{"formula": "tetragonal La₂MgCo₂ intermetallic", "sg": "P4/mbm, No. 127", "xc": "ML-DFT-r2SCAN", "energy of formation [eV per atom]": 0.04}
{"formula": "cubic magnesium platinum nitride (Mg₉Pt₇N₂)", "sg": "Pm3̄m, No. 221", "xc": "ML-DFT-PBEsol", "energy of formation [eV per atom]": -0.73}
{"formula": "rhombohedral YCu₂Al intermetallic", "sg": "R3̄m, No. 166", "xc": "ML-DFT-r2SCAN", "energy of formation [eV per atom]": -0.36}
{"formula": "cubic LaAg₄Bi intermetallic", "sg": "F4̄3m, No. 216", "xc": "ML-DFT-r2SCAN", "energy of formation [eV per atom]": -0.27}
{"formula": "cubic Sc₄IrAl₁₂ intermetallic", "sg": "Im3̄m, No. 229", "xc": "ML-DFT-r2SCAN", "energy of formation [eV per atom]": -0.52}
{"formula": "orthorhombic Li₆Mg₂NiH₆N₆", "sg": "Pbcn, No. 60", "xc": "ML-r2SCANh", "energy of formation [eV per atom]": -0.60}
{"formula": "tetragonal LaAlAu intermetallic", "sg": "I4mm, No. 107", "xc": "ML-DFT-r2SCAN", "energy of formation [eV per atom]": -0.72}
{"formula": "Sc2WRu3", "sg": "P-3m1", "xc": "ML-DFT-r2SCAN", "energy of formation [eV per atom]": -0.48}
{"formula": "monoclinic ZnGe₁₃Si₁₇P", "sg": "Pm, No. 6", "xc": "ML-DFT-r2SCAN", "energy of formation [eV per atom]": 0.03}
{"formula": "monoclinic In₄Te₃S₃", "sg": "P2/m, No. 10", "xc": "ML-optB86b-vdW", "energy of formation [eV per atom]": -0.41}
{"formula": "orthorhombic Sc₂Co₂In intermetallic", "sg": "Cmmm, No. 65", "xc": "ML-DFT-r2SCAN", "energy of formation [eV per atom]": -0.34}
{"formula": "monoclinic ruthenium indium phosphide (Ru₃In₃P₄)", "sg": "P2₁, No. 4", "xc": "ML-r2SCAN+rVV10", "energy of formation [eV per atom]": -0.43}
{"formula": "monoclinic SrCaLa₂Sm₆Ag", "sg": "C2/m, No. 12", "xc": "ML-DFT-PBEsol", "energy of formation [eV per atom]": 0.03}
{"formula": "trigonal Y₃Mn₂Zn₉Cr₂Ga₆", "sg": "P3m1, No. 156", "xc": "ML-DFT-r2SCAN", "energy of formation [eV per atom]": -0.32}
{"formula": "SrCa5PN3", "sg": "Immm", "xc": "ML-DFT-r2SCAN", "energy of formation [eV per atom]": -1.00}
{"formula": "MnSn3(AsO4)4", "sg": "Pm", "xc": "ML-r2SCAN+U", "energy of formation [eV per atom]": -1.61}